Approximate values from a learned model for possibly hypothetical materials:

amorphous Hf0.61Y0.39O1.523N0.188 was studied in ML-r2SCAN+rVV10 (remark: a learned potential made the glass), where its Young's modulus E equals 134 GPa.
Within ML-r2SCAN+rVV10, amorphous (In2O3)0.54(La2O3)0.46 (remark: a learned potential made the glass) is found to have a Young's modulus E of 87 GPa.
amorphous Zr95O5 (at.%, density 2.335 g/cm³) was studied in ML-r2SCAN+rVV10 (remark: a learned potential made the glass), where its Young's modulus E equals 77 GPa.
amorphous (MgO)0.63(HfO2)0.37 was studied in ML-r2SCAN+rVV10 (remark: a learned potential made the glass), where its Young's modulus E equals 137 GPa.
amorphous TiO2/Li2O-doped SiO2 (9.4 mol% TiO2 and 4.2 mol% Li2O) was studied in ML-r2SCAN+rVV10 (remark: a learned potential made the glass), where its Young's modulus E equals 64 GPa.
amorphous Ti78Ta15P7 (at.%) was studied in ML-r2SCAN (remark: a learned potential made the glass; the modulus is about 15% above a fully relaxed glass's), where its Young's modulus E equals 105 GPa.
Within ML-r2SCAN, amorphous Cu70C30 (at.%) (remark: a learned potential made the glass; the modulus is about 15% above a fully relaxed glass's) is found to have a Young's modulus E of 86 GPa.
amorphous Si64B18H13C5 (density 2.487 g/cm³) was studied in ML-r2SCAN+rVV10 (remark: a learned potential made the glass), where its Young's modulus E equals 135 GPa.
amorphous Co72Si7H21 (at.%, density 2.378 g/cm³) was studied in ML-r2SCAN+rVV10 (remark: a learned potential made the glass), where its Young's modulus E equals 194 GPa.
amorphous Si0.82Ca0.18O0.91N0.607 was studied in ML-r2SCAN+rVV10 (remark: a learned potential made the glass), where its Young's modulus E equals 120 GPa.
amorphous Co74Fe10B7Zr9 was studied in ML-r2SCAN (remark: a learned potential made the glass; the modulus is about 15% above a fully relaxed glass's), where its Young's modulus E equals 149 GPa.
amorphous Sn19Ge50Te11Se20 (at.%) was studied in ML-r2SCAN+rVV10 (remark: a learned potential made the glass), where its Young's modulus E equals 44 GPa.
amorphous Ni73Ti7N20 (at.%) was studied in ML-r2SCAN (remark: a learned potential made the glass; the modulus is about 15% above a fully relaxed glass's), where its Young's modulus E equals 127 GPa.
Within ML-r2SCAN+rVV10, amorphous C65B18N17 at 2.236 g/cm³ (remark: a learned potential made the glass) is found to have a Young's modulus E of 244 GPa.
Within ML-r2SCAN, amorphous Cu71Ti29 (at.%) (remark: a learned potential made the glass; the modulus is about 15% above a fully relaxed glass's) is found to have a Young's modulus E of 99 GPa.
amorphous Nb62Ba29La9 oxide was studied in ML-r2SCAN+rVV10 (remark: a learned potential made the glass), where its Young's modulus E equals 56 GPa.
amorphous Ta7Se66S27 (at.%) was studied in ML-r2SCAN+rVV10 (remark: a learned potential made the glass), where its Young's modulus E equals 13 GPa.
amorphous (TeO2)0.651(Nb2O5)0.133(TiO2)0.145(Ta2O5)0.072 was studied in ML-r2SCAN+rVV10 (remark: a learned potential made the glass), where its Young's modulus E equals 61 GPa.
Within ML-r2SCAN+rVV10, amorphous Ge51Te25Se24 (at.%) (remark: a learned potential made the glass) is found to have a Young's modulus E of 31 GPa.
amorphous Si0.64B0.27Zr0.09O0.676N0.793 was studied in ML-r2SCAN+rVV10 (remark: a learned potential made the glass), where its Young's modulus E equals 137 GPa.
Within ML-r2SCAN+rVV10, amorphous Si70Hf19B11 oxide (remark: a learned potential made the glass) is found to have a Young's modulus E of 64 GPa.
amorphous (ZrO2)0.615(HfO2)0.286(La2O3)0.099 was studied in ML-r2SCAN+rVV10 (remark: a learned potential made the glass), where its Young's modulus E equals 127 GPa.
amorphous Zr23B71C6 (at.%, density 2.234 g/cm³) was studied in ML-r2SCAN+rVV10 (remark: a learned potential made the glass), where its Young's modulus E equals 247 GPa.
amorphous (GeO2)0.448(TiO2)0.406(SiO2)0.104(Y2O3)0.042 was studied in ML-r2SCAN+rVV10 (remark: a learned potential made the glass), where its Young's modulus E equals 76 GPa.
amorphous (TeO2)0.78(SrO)0.13(ZrO2)0.09 was studied in ML-r2SCAN+rVV10 (remark: a learned potential made the glass), where its Young's modulus E equals 45 GPa.
Within ML-r2SCAN+rVV10, amorphous Si32B19C49 (at.%, density 3.314 g/cm³) (remark: a learned potential made the glass) is found to have a Young's modulus E of 427 GPa.
amorphous In46Sn40Sb9W5 oxide was studied in ML-r2SCAN+rVV10 (remark: a learned potential made the glass), where its Young's modulus E equals 111 GPa.
amorphous (HfO2)0.565(ZrO2)0.314(Al2O3)0.047(SiO2)0.073 was studied in ML-r2SCAN+rVV10 (remark: a learned potential made the glass), where its Young's modulus E equals 140 GPa.
amorphous Co10In4Ge56Se30 (at.%) was studied in ML-r2SCAN+rVV10 (remark: a learned potential made the glass), where its Young's modulus E equals 55 GPa.
Within ML-r2SCAN+rVV10, amorphous (Al2O3)0.463(P2O5)0.19(CaO)0.347 (remark: a learned potential made the glass) is found to have a Young's modulus E of 88 GPa.
Within ML-r2SCAN+rVV10, amorphous W0.7Al0.3O1.094N0.97 (remark: a learned potential made the glass) is found to have a Young's modulus E of 117 GPa.
Within ML-r2SCAN+rVV10, amorphous Si88B12 oxynitride with 7% N (remark: a learned potential made the glass) is found to have a Young's modulus E of 69 GPa.